Estimated by a model fitted to DFT

ML-predicted HSE gives an O–Te defect pair (O_i–Te_O) in quartz (SiO2) [No. 154] (remark: shallow levels aren't counted) a transition level ε(2+/+) measured from the VBM of 0.89 eV.

estimated HSE predicts that a Mg–C defect pair (MgZn–CZn) in zinc-blende ZnSe (remark: shallow levels aren't counted) has a transition level ε(0/2−) measured from the VBM of 2.21 eV.

ML-estimated HSE gives Cd on Ga's site next to Zn on Ga's site in wurtzite GaN [P63mc] (remark: shallow levels aren't counted) a transition level ε(−/2−) measured from the VBM of 1.23 eV.

estimated HSE gives a Mg–F defect pair (MgSi–FO) in hafnon (HfSiO4) (remark: shallow levels aren't counted) a transition level ε(2+/+) measured from the VBM of 0.44 eV.

surrogate HSE gives a W–Hf defect pair (WLa–HfLa) in hexagonal La2O3 [No. 164] (remark: shallow levels aren't counted) a transition level ε(3−/4−) measured from the VBM of 5.07 eV.

estimated HSE gives a Ti–Ge defect pair (TiAl–GeAl) in cubic AlAs (remark: shallow levels aren't counted) a transition level ε(+/0) measured from the VBM of 1.61 eV.

ML-HSE predicts that a K–Cu defect pair (KSc–CuSc) in C-type Sc2O3 (remark: shallow levels aren't counted) has a transition level ε(2+/+) measured from the VBM of 0.2 eV.

estimated HSE gives Ag on Hf's site next to a vacancy of O in monoclinic HfO2 [P21/c] (remark: shallow levels aren't counted) a transition level ε(+/0) measured from the VBM of 1.24 eV.

ML-HSE predicts that Sc on Mg's site next to Zr on Mg's site in MgO [Fm-3m] (remark: shallow levels aren't counted) has a transition level ε(+/0) measured from the VBM of 5.99 eV.

estimated HSE gives P on O's site next to interstitial Li in α-Al2O3 [R-3c] (remark: shallow levels aren't counted) a transition level ε(3+/2+) measured from the VBM of 1.6 eV.

ML-estimated HSE gives Ge on Ga's site next to interstitial Cl in zinc-blende GaSb [F-43m] (remark: shallow levels aren't counted) a transition level ε(2+/0) measured from the VBM of 0.11 eV.

ML-predicted HSE gives Hf on C's site next to O on C's site in C [Fd-3m] (remark: shallow levels aren't counted) an acceptor ionization energy (0/−) of 3.42 eV.

ML-HSE gives a Zr–Sb defect pair (ZrCu–SbCu) in cuprite (Cu2O) (remark: shallow levels aren't counted) a transition level ε(2+/+) measured from the VBM of 0.61 eV.

ML-HSE gives K on Ga's site next to Zr on Ga's site in zinc-blende GaAs [F-43m] (remark: shallow levels aren't counted) an acceptor ionization energy (0/−) of 0.32 eV.

estimated HSE predicts that a pair made of a vanadium interstitial defect and a Bi substitutional in diamond-cubic Ge (remark: shallow levels aren't counted) has a transition level ε(+/0) measured from the VBM of 0.59 eV.

surrogate HSE predicts that a vacancy–N defect pair (VZr–NO) in monoclinic ZrHfO4 [No. 7] (ordered alloy phase) (remark: shallow levels aren't counted) has a transition level ε(+/0) measured from the VBM of 2.3 eV.

surrogate HSE predicts that Be on Sr's site next to interstitial Ni in tetragonal SrTiO3 [I4/mcm] (remark: shallow levels aren't counted) has a transition level ε(3+/2+) measured from the VBM of 0.39 eV.

estimated HSE gives Se on O's site next to Sn on Ge's site in rutile GeO2 [P42/mnm] (remark: shallow levels aren't counted) a transition level ε(2+/+) measured from the VBM of 0.78 eV.

ML-estimated HSE predicts that Na on Zr's site next to Si on Zr's site in monoclinic ZrO2 [P21/c] (remark: shallow levels aren't counted) has a transition level ε(+/0) measured from the VBM of 0.73 eV.

surrogate HSE gives a vacancy–Mn defect pair (VO–MnGa) in monoclinic Ga2O3 (remark: shallow levels aren't counted) a transition level ε(2+/+) measured from the VBM of 1.78 eV.

ML-predicted HSE gives a N–In defect pair (NGe–InGe) in zinc-blende SiGe (ordered alloy phase) (remark: shallow levels aren't counted) an acceptor ionization energy (0/−) of 0.7 eV.

estimated HSE predicts that a vacancy–Zn defect pair (VC–ZnC) in zinc-blende SiC (remark: shallow levels aren't counted) has a transition level ε(2+/+) measured from the VBM of 0.48 eV.

ML-predicted HSE gives a Cl–Ba defect pair (ClO–BaIn) in bixbyite In2O3 (remark: shallow levels aren't counted) a transition level ε(2+/+) measured from the VBM of 0.29 eV.

surrogate HSE gives a Mn–Zr defect pair (Mn_i–Zr_Si) in β-Si3N4 [No. 176] (remark: shallow levels aren't counted) a transition level ε(+/0) measured from the VBM of 2.98 eV.